Surrogate-model predictions

Within ML-r2SCAN+rVV10, rock-salt HgPo(100) covered by B2 TiTc(100) is found to have an ideal work of separation of 3.01 J/m².
Within ML-r2SCAN+rVV10, rhombohedral AgInO2(01-12) covered by β-WP2(010) (remark: this method failed a lab check: work of separation) is found to have an ideal work of separation of 1.31 J/m².
Pmn21 WTe2(001) on P63/mmc MoS2(0001) was studied in ML-r2SCAN+rVV10 (remark: this method failed a lab check: work of separation), where its ideal work of separation equals 0.28 J/m².
C2/m Pt3Si(11-1) on Pm-3m Ti3AlN(100) was studied in ML-r2SCAN+rVV10, where its ideal work of separation equals 4.47 J/m².
rhombohedral Ni3C(01-12) covered by C15 LuIr2(111) was studied in ML-r2SCAN+rVV10, where its ideal work of separation equals 4.57 J/m².
Pm-3m VRh3(100) on Pm-3m Mg3NF3(100) was studied in ML-r2SCAN+rVV10 (remark: this method failed a lab check: work of separation), where its ideal work of separation equals 1.84 J/m².
P63/mmc V2AlC(0001) on P-6m2 WC(10-10) was studied in ML-r2SCAN+rVV10, where its ideal work of separation equals 6.39 J/m².
Within ML-r2SCAN+rVV10, P63/mmc AuSn(10-11) on Pm-3m KHgF3(100) (remark: this method failed a lab check: work of separation) is found to have an ideal work of separation of 1.9 J/m².